Estimated by a model fitted to DFT

P6/mmm HfB2(0001) on P-3m1 La2O2S(0001) by ML-r²SCAN+rVV10 (remark: this method failed a lab check: work of separation) => work of separation W_sep 2.04 J/m²
P-43m Cu3NbSe4(110) on F-43m ZnSe(110) by ML-r²SCAN+rVV10 => work of separation W_sep 0.69 J/m²